Surrogate-model predictions

P63/mmc Cr2AlC(0001) on F-43m BN(110) by estimated r2SCAN+rVV10 (remark: this method failed a lab check: work of separation) → ideal work of separation (W_sep) 3.5 J/m2
Cmcm scandium monogermanide (010) deposited on P-6m2 tungsten mononitride (10-10) by estimated r2SCAN+rVV10 → ideal work of separation (W_sep) 2.25 J/m2
Pm-3m YMg(100) deposited on F-43m indium phosphide (100) by estimated r2SCAN+rVV10 (remark: this method failed a lab check: work of separation) → ideal work of separation (W_sep) 3.31 J/m2
Fm-3m Ir(100) on I-42d AgGaS2(110) by estimated r2SCAN+rVV10 (remark: this method failed a lab check: work of separation) → ideal work of separation (W_sep) 2.57 J/m2